{"compound": "Sr0.5Pb0.5TiO3/PbTi0.25Ge0.75O3 heterojunction, strained to BaTiO3 (001)", "method": "an ML model of a dielectric-dependent hybrid + SOC", "remark": "this method failed a lab check", "Ev(first layer) - Ev(second layer) [eV]": 0.05}
{"compound": "SrHfO3/Ba0.5Sr0.5Zr0.75Sn0.25O3 heterojunction, strained to La0.5Y0.5ScO3 (001)", "method": "an ML model of a dielectric-dependent hybrid + SOC", "remark": "this method failed a lab check", "Ev(first layer) - Ev(second layer) [eV]": 0.09}
{"compound": "Sr0.5Pb0.5ZrO3/Ba0.5Sr0.5HfO3 heterojunction, strained to LaInO3 (001)", "method": "an ML model of a dielectric-dependent hybrid + SOC", "remark": "this method failed a lab check", "Ev(first layer) - Ev(second layer) [eV]": 1.23}
{"compound": "β-(In0.25Ga0.75)2O3/β-(In0.125Ga0.875)2O3 heterojunction, strained to β-Al1.25In0.5Ga0.25O3 (001)", "method": "an ML model of a dielectric-dependent hybrid + SOC", "remark": "this method failed a lab check", "Ev(first layer) - Ev(second layer) [eV]": 0.10}
{"compound": "AgTaO3/BaSn0.25Ge0.75O3 on Ca0.5Pb0.5HfO3(001)", "method": "an ML model of a dielectric-dependent hybrid + SOC", "remark": "this method failed a lab check", "Ev(first layer) - Ev(second layer) [eV]": 0.36}
{"compound": "AgTaO3/LaAl0.5Y0.5O3 on Ba0.5Pb0.5TiO3(001)", "method": "an ML model of a dielectric-dependent hybrid + SOC", "remark": "this method failed a lab check", "Ev(first layer) - Ev(second layer) [eV]": 0.68}
{"compound": "La0.5Bi0.5Al0.75In0.25O3/SrSnO3 heterojunction, strained to KNbO3 (001)", "method": "an ML model of a dielectric-dependent hybrid + SOC", "remark": "this method failed a lab check", "Ev(first layer) - Ev(second layer) [eV]": 1.01}
{"compound": "LaGa0.75Sc0.25O3/BaTi0.25Ge0.75O3 heterojunction, strained to BaTiO3 (001)", "method": "an ML model of a dielectric-dependent hybrid + SOC", "remark": "this method failed a lab check", "Ev(first layer) - Ev(second layer) [eV]": -0.13}
{"compound": "CaSnO3/NaTa0.75Nb0.25O3 heterojunction, strained to BiAl0.25Sc0.75O3 (001)", "method": "an ML model of a dielectric-dependent hybrid + SOC", "remark": "this method failed a lab check", "Ev(first layer) - Ev(second layer) [eV]": -0.59}
{"compound": "AgTaO3/Ba0.5Ca0.5Sn0.25Ge0.75O3 on SrZrO3(001)", "method": "an ML model of a dielectric-dependent hybrid + SOC", "remark": "this method failed a lab check", "Ev(first layer) - Ev(second layer) [eV]": 0.50}
{"compound": "PbZr0.75Sn0.25O3/SrHfO3 heterojunction, strained to PbHf0.5Ge0.5O3 (001)", "method": "an ML model of a dielectric-dependent hybrid + SOC", "remark": "this method failed a lab check", "Ev(first layer) - Ev(second layer) [eV]": 1.18}
{"compound": "K0.5Ag0.5Ta0.5Nb0.5O3/Ba0.5Sr0.5HfO3 heterojunction, strained to NdScO3 (001)", "method": "an ML model of a dielectric-dependent hybrid + SOC", "remark": "this method failed a lab check", "Ev(first layer) - Ev(second layer) [eV]": 0.66}
{"compound": "PbTiO3/CaZrO3 heterojunction, strained to PbHfO3 (001)", "method": "an ML model of a dielectric-dependent hybrid + SOC", "remark": "this method failed a lab check", "Ev(first layer) - Ev(second layer) [eV]": 1.48}
{"compound": "AgNbO3/CaZr0.5Ge0.5O3 heterojunction, strained to Sr0.5Pb0.5SnO3 (001)", "method": "an ML model of a dielectric-dependent hybrid + SOC", "remark": "this method failed a lab check", "Ev(first layer) - Ev(second layer) [eV]": 1.18}
{"compound": "PbSnO3/LaScO3 heterojunction, strained to GdScO3 (001)", "method": "an ML model of a dielectric-dependent hybrid + SOC", "remark": "this method failed a lab check", "Ev(first layer) - Ev(second layer) [eV]": 0.51}
{"compound": "Sr0.5Ca0.5TiO3/PbHf0.5Ti0.5O3 heterojunction, strained to SrTiO3 (001)", "method": "an ML model of a dielectric-dependent hybrid + SOC", "remark": "this method failed a lab check", "Ev(first layer) - Ev(second layer) [eV]": -0.93}
{"compound": "Sr0.5Pb0.5Sn0.75Ti0.25O3/La0.5Bi0.5In0.5Lu0.5O3 heterojunction, strained to KNbO3 (001)", "method": "an ML model of a dielectric-dependent hybrid + SOC", "remark": "this method failed a lab check", "Ev(first layer) - Ev(second layer) [eV]": -0.29}
{"compound": "NaSbO3/LaAlO3 heterojunction, strained to Ba0.5Sr0.5TiO3 (001)", "method": "an ML model of a dielectric-dependent hybrid + SOC", "remark": "this method failed a lab check", "Ev(first layer) - Ev(second layer) [eV]": -0.74}
{"compound": "LaAl0.5Lu0.5O3/Ba0.5Ca0.5SnO3 heterojunction, strained to Ba0.5Sr0.5Zr0.75Sn0.25O3 (001)", "method": "an ML model of a dielectric-dependent hybrid + SOC", "remark": "this method failed a lab check", "Ev(first layer) - Ev(second layer) [eV]": 0.91}
{"compound": "β-Al0.25In0.25Ga1.5O3/β-Al1.25Ga0.75O3 on β-Ga2O3(010)", "method": "an ML model of a dielectric-dependent hybrid + SOC", "remark": "this method failed a lab check", "Ev(first layer) - Ev(second layer) [eV]": 0.07}
{"compound": "β-(Al0.75Ga0.25)2O3/β-Al0.75In0.25GaO3 heterojunction, strained to β-Al1.25In0.25Ga0.5O3 (001)", "method": "an ML model of a dielectric-dependent hybrid + SOC", "remark": "this method failed a lab check", "Ev(first layer) - Ev(second layer) [eV]": -0.28}
{"compound": "BaSnO3/YInO3 heterojunction, strained to NaTa0.25Nb0.75O3 (001)", "method": "an ML model of a dielectric-dependent hybrid + SOC", "remark": "this method failed a lab check", "Ev(first layer) - Ev(second layer) [eV]": -0.87}
{"compound": "β-Al0.5In0.25Ga1.25O3/β-Al1.25In0.25Ga0.5O3 heterojunction, strained to β-Al1.5In0.5O3 (−201)", "method": "an ML model of a dielectric-dependent hybrid + SOC", "remark": "this method failed a lab check", "Ev(first layer) - Ev(second layer) [eV]": 0.29}
{"compound": "PbSnO3/CaSnO3 heterojunction, strained to SrZr0.75Sn0.25O3 (001)", "method": "an ML model of a dielectric-dependent hybrid + SOC", "remark": "this method failed a lab check", "Ev(first layer) - Ev(second layer) [eV]": 1.16}